Sb$_{3}$HfN$_{4}$ [C2/m, monoclinic] by ML-r²SCAN, from the Fermi surface => direction-averaged plasma frequency 4.21 eV
SrBi$_{2}$Ta$_{2}$O$_{9}$(100) grown on NaCl(100) by ML-r²SCAN+rVV10 with HSE06 band edges => ΔE$_{v}$ (film relative to the substrate) 0.48 eV
Ca$_{2}$MnO$_{4}$ [Pbam, orthorhombic], Mn-site vacancy by ML-r²SCAN with HSE06 band edges (remark: further charges may be stable) => acceptor ionization energy (0/-) 1.26 eV
SiGe with a La$_{0.7}$Hg$_{0.3}$O$_{1.35}$ overlayer by ML-r²SCAN with hybrid band edges (remark: a learned potential made the glass; this method failed a lab check) => conduction-band offset ΔE$_{c}$ (insulator relative to the semiconductor) 0.97 eV
V$_{5}$Si$_{3}$(110)/ZnWO$_{4}$(010) by ML-r²SCAN+rVV10 (remark: this method failed a lab check) => work of separation 2.11 J m-2
interface of CdTe$_{0.3125}$S$_{0.6875}$ with Ga$_{0.875}$Al$_{0.125}$Sb, (001) orientation, at the in-plane lattice constant of GaSb by ML-HSE06 + SOC (remark: this method failed a lab check) => ΔE$_{v}$ (first layer relative to the second layer) -1.17 eV
SrGa2SnSiO8 [P2] by ML-GW (G0W0@r²SCAN) => estimated electronic band gap 5.86 eV
Sr$_{3}$BiTi$_{4}$O$_{12}$ [Im-3, cubic], (100) surface plane by ML-DFT (r2SCAN) => surface energy per unit area 1.13 J m-2
ScPd$_{3}$(110) deposited on BaTe(100) by ML-r²SCAN+rVV10 with HSE06 band edges (remark: this method failed a lab check) => φ$_{Bn}$ 0.66 eV
Sc$_{4}$Mo$_{2}$C$_{3}$O$_{3}$ [P-3m1, trigonal] by ML-r²SCAN+U => intraband plasma frequency 1.96 eV
Bi$_{2}$AsTe [P6$_{3}$/mmc, hexagonal], Te vacancy diffusion, path: the easiest by ML-r²SCAN on a learned potential's paths => E$_{mig}$ 0.92 eV
La$_{2}$Cu$_{5}$Ge$_{3}$ [Ibam, orthorhombic] by ML-DFT (r2SCAN) => intraband plasma frequency 3.20 eV
Ga$_{2}$Si$_{2}$HCl [R-3, rhombohedral] by ML-r²SCAN+rVV10 => estimated electronic band gap 1.37 eV
Ni(001) in contact with TiSi-ended Ti$_{5}$Si$_{3}$(0001) by ML-r²SCAN+rVV10 (remark: this method failed a lab check) => work of separation 4.57 J m-2
Hf [P6/mmm, hexagonal], isolated Ba solute atom by ML-DFT (r2SCAN) => enthalpy of dissolution of the solute from its elemental form 3.09 eV
amorphous Mo75Ta25 by ML-DFT (r2SCAN) (remark: a learned potential made the glass) => ΔE$_{f}$ 0.25 eV per atom
In8Ga3Bi2 [C2/m], (20-3) surface by ML-DFT (r2SCAN) => E$_{ads}$(F) from r2SCAN -0.72 eV
PdTe$_{2}$O$_{5}$ [C2/c, monoclinic], (10-1) surface plane by ML-r²SCAN+rVV10 => IP 4.95 eV
MoB$_{2}$(01-12) deposited on cubic ZrO$_{2}$(111) by ML-r²SCAN+rVV10 with HSE06 band edges (remark: this method failed a lab check) => φ$_{Bn}$ 1.39 eV
La$_{3}$ZnInS$_{7}$ [P6$_{3}$, hexagonal], substitutional As impurity at the S site, at the allowed chemical potentials that minimize its formation energy by ML-r²SCAN with HSE06 band edges (remark: further charges may be stable) => formation energy with the Fermi level at midgap 1.20 eV
amorphous Ga$_{12}$As$_{47}$Te$_{41}$ by ML-r²SCAN+D3 (remark: a learned potential made the glass) => estimated electronic gap not counting tail states 1.10 eV
ordered Ga$_{0.2}$Al$_{0.8}$As [Imm2, orthorhombic] by ML-HSEsol => electronic part of the relative permittivity (ε$_{el}$) 8.6
K$_{2}$Hf(OH)$_{6}$ [R-3, rhombohedral] by ML-r²SCAN+rVV10, quasi-harmonic to first order => r2SCAN-calculated average linear thermal expansivity at T = 300 K 26.9 ppm/°C
BaPtZnIn [R3m] by ML-DFT (r2SCAN) => formation energy from the elements -0.64 eV per atom